compound, symmetry, case, theory, remark, result
Ti3Ga/silicon(110) interface, -, -, ML-r2SCAN with HSE06 band edges, this method failed a lab check, n-SBH 0.31 eV
Rb4CdW2O6F6, R-3m, (11-26) surface, ML-r2SCAN+rVV10, -, ionization energy 5.85 eV
Sr3Sc2Cr4F24, "P-1, No. 2", -, ML-r2SCAN, -, G 30.9 GPa
LaScO3/PbTiO3 on SrZr0.75Hf0.25O3(001), -, -, an ML model of a dielectric-dependent hybrid + SOC, this method failed a lab check, valence band offset (first layer relative to the second layer) -1.08 eV
SnVO3F, "P2_1/c, No. 14", In(Sn), ML-HSE06, further charges may be stable, ε(0/1-) − E_v 0.98 eV
Nb2Ru3In2, "R-3m, No. 166", "interstitial indium (In(i)) diffusion, path: the easiest", ML-r2SCAN on a learned potential's paths, -, E_m 0.46 eV
Zr6Ti3O7, "Amm2, No. 38", "V(Zr) (q = 0), Zr-rich", ML-r2SCAN, -, E_form 2.43 eV
Sr7Pb2Be6Ti8O31, P2, -, ML-r2SCAN, -, effective mass of electrons 1.82 m0
Ba2Sc2(B2O5)(BO3)2, C2/c, Cl on O's site, ML-HSE06, further charges may be stable, ε(1+/0) − E_v 4.32 eV
BaTiV2O6, "Cmc2_1, No. 36", (010) facet, ML-r2SCAN+U, -, ionization energy 3.03 eV
rock salt-type sodium fluoride (001)/silver(111) interface, -, -, ML-r2SCAN+rVV10, this method failed a lab check, work of separation W_sep 0.36 J/m2
GaSn2Sb, I-42m, -, ML-r2SCAN+rVV10, -, estimated energy gap 0.00 eV
YHf2Ge, "Pnma, No. 62", (100) facet, ML-r2SCAN, -, vacuum work function 3.19 eV
indium oxide (110) (bixbyite type)/scandium trialuminide (111) interface, -, -, ML-r2SCAN+rVV10 with HSE06 band edges, -, n-SBH -0.51 eV
amorphous SiO2/HfO2 with an oxide layer of 75% Ce and 25% Li, -, -, ML-r2SCAN, a learned potential made the glass; this method failed a lab check; the HfO2 is largely crystalline, ΔV_th -0.605 V
ZrTi2Al20, "Cmmm, No. 65", "Al_Ti + Ti_Al antisite pair, charge: 0", ML-r2SCAN, -, total energy change on exchanging the positions of two nearby atoms 1.45 eV
Ca4AlSi2AuS10, "R-3m, No. 166", -, ML-r2SCAN+rVV10, -, "average lattice thermal conductivity κ_L at 300 K without isotope scattering (Boltzmann transport equation, r2SCAN) 1.08 W/m-K"
Ta3Co4Be7B, "Fm-3m, No. 225", "V(B) (q = 0), B-rich", ML-PBEsol, -, E_form 2.27 eV
Mg2RhSi2, "P-6, No. 174", -, ML-r2SCAN, -, estimated energy gap 0.00 eV
Nb(110) on Zr-ended CaZrO3(010) (orthorhombic perovskite structure), -, -, ML-r2SCAN+rVV10, this method failed a lab check, work of separation W_sep 1.97 J/m2
GaAl3N4, "Cm, No. 8", -, ML-r2SCAN, -, effective mass of electrons 0.29 m0
Ca3Sn2S7, "P6_3, No. 173", Ca(i), ML-HSE06, further charges may be stable, ε(1+/0) − E_v 2.31 eV
TiB2, P6/mmm, -, ML-r2SCAN, -, G 249 GPa
largely disordered Hf3Pt gate electrode on amorphous zirconia, -, -, ML-r2SCAN, a learned potential made the glass; this method failed a lab check, eWF 3.63 eV
ReNbO6, "R-3, No. 148", (01-12) facet, an ML model of the study of adsorption in HSE06+D4 (starting from r2SCAN's structures), -, HSE06+D4 adsorption energy of hydrogen -0.70 eV
amorphous YO1.09N0.27/In2AsP gate stack, -, -, ML-r2SCAN with hybrid band edges, a learned potential made the glass; this method failed a lab check, electron barrier height 2.22 eV
"Al0.5Ga0.5As0.9375P0.0625/In0.25Al0.75As0.5625Sb0.4375 heterojunction, (001) orientation, at the in-plane lattice constant of In0.375Al0.625As", -, -, ML-HSE06 + SOC, this method failed a lab check, conduction band offset (second layer relative to the first layer) 0.17 eV
RbAg2VSe3S, "C2, No. 5", Zn(i), "an ML model of the study of a defect (r2SCAN+rVV10, against HSE06's band edges)", further charges may be stable, "defect formation energy E_f (E_F at midgap, most favorable chemical potentials) 2.08 eV"
BaS3O9, "P2_1, No. 4", -, ML-r2SCAN+U, -, G 10.8 GPa
Li2H21C20S6Cl3O2, "Pna2_1, No. 33", -, ML-HSE06, -, estimated energy gap 3.07 eV
Ra4MgTa6O20, "P4/ncc, No. 130", at 300 K, ML-r2SCAN, -, k_L (no isotope scattering) 2.95 W/m-K
"Ba0.5Ca0.5TiO3/silver tantalate heterojunction, (001) orientation, at the in-plane lattice constant of Ba0.5Ca0.5TiO3", -, -, an ML model of a dielectric-dependent hybrid + SOC, this method failed a lab check, valence band offset (first layer relative to the second layer) -0.37 eV